We used a machine-learned model to estimate what the named method would give for every value below; these are not calculations or measurements. Some random noise has been added.

The entry for a defect pair in monolayer WS2 with the F-on-S substitution next to Cr substituting for W records the estimated HSE06 binding energy (neutral pair relative to its separate neutral parts, positive if bound) as 1.9 eV.
Entry for the Al interstitial in the first coordination shell of the F-on-As substitution in BAs: estimated HSE06 binding energy (neutral pair relative to its separate neutral parts, positive if bound) = 4.3 eV.
At the estimated HSE06 level, the defect-pair binding energy (all species neutral, positive for attraction) for InGaAs2 with the Li_Ga substitutional defect sitting right next to an interstitial Au atom is 1.5 eV.
For reference, the estimated HSE06 binding energy (separated minus paired, all defects neutral) for the Au_C substitutional defect and the Au_i defect on neighbouring sites in C (Fd-3m) is about 1.5 eV.
The binding energy that estimated HSE06 assigns to a defect pair in zinc-blende CdTe with one Ni atom in an interstitial position next to the Ru interstitial (remark: all defects neutral) is about 1.58 eV.
The value we adopt for the estimated HSE06 binding energy (drop in energy from two distant neutral defects to one neutral pair) of a complex of the Mn adatom and a single Co atom replacing W at nearest-neighbour separation in monolayer WSe2 is 3.7 eV.
Question: For a single Bi atom replacing O directly beside Cu at an interstitial site in bixbyite Y2O3, what is the pairing energy (isolated neutral defects minus neutral pair, positive if bound) in estimated HSE06? Answer: 3.6 eV.
Within estimated HSE06, the pair binding energy (neutral charge states, negative if unbound) for interstitial H and vanadium occupying one Al site on neighbouring sites in zinc-blende AlAs comes to 1.7 eV.
The predicted pair binding energy (neutral charge states, negative if unbound) for the W adatom paired with the Mo adatom at nearest-neighbour distance in monolayer WS2, using estimated HSE06, is 1.81 eV.
We consider one S atom in an interstitial position and a single Cu interstitial side by side in bixbyite Y2O3, for which the estimated HSE06 neutral binding energy (referenced to the two isolated neutral defects, positive if pairing is favoured) is 3.4 eV.
Note on a single Sb atom replacing As with a single As vacancy as its nearest neighbour in GaAs: pairing energy (isolated neutral defects minus neutral pair, positive if bound) with estimated HSE06 is 0.6 eV.
Our estimated HSE06 estimate of the binding energy (separated minus paired, all defects neutral) for the Ga-on-La substitution in the first coordination shell of Pt on the La sublattice in LaAlO3 (R-3c) is about 1.4 eV.
The value we adopt for the estimated HSE06 neutral binding energy (referenced to the two isolated neutral defects, positive if pairing is favoured) of the Mn_Zn substitutional defect and the Ag_Zn substitutional defect on neighbouring sites in wurtzite ZnO is 2.77 eV.
We report the estimated HSE06 binding energy (energy released when two neutral defects form a neutral pair) for the nearest-neighbour configuration of the Cr-on-Al substitution and Br occupying one N site in wurtzite AlN as 1.5 eV.
Modelling a complex of the O_P substitutional defect and substitutional Zn on the In site at nearest-neighbour separation in zinc-blende InP with estimated HSE06, one finds that the defect-pair binding energy (all species neutral, positive for attraction) is about 1.0 eV.
The estimated HSE06 value of the binding energy (separated minus paired, all defects neutral) for a single Sb atom replacing O and the Ca_Ti substitutional defect on neighbouring sites in tetragonal SrTiO3 is 1.7 eV.
With the estimated HSE06 functional, the pairing energy (isolated neutral defects minus neutral pair, positive if bound) for a defect pair in AlN (P63mc) with substitutional Cl on the N site next to Cr at a site normally held by Al works out to 1.1 eV.
